Estimated by a model fitted to DFT

1. I4/mcm Mo5Si3(110) on R-3m RbSmO2(10-14): ML-predicted r2SCAN+rVV10 (remark: this method failed a lab check: work of separation) ideal work of separation 1.3 J/m2
2. Amm2 BaTiO3(100)/P4_2/mnm MgSb2O6(100): ML-predicted r2SCAN+rVV10 ideal work of separation 0.8 J/m2
3. Pm-3m LaZn(110)/Cmcm TiSi2(021): ML-predicted r2SCAN+rVV10 ideal work of separation 2.51 J/m2
4. P2_1/c Pt5Se4(001)/Fd-3m YPt2(111): ML-predicted r2SCAN+rVV10 ideal work of separation 2.78 J/m2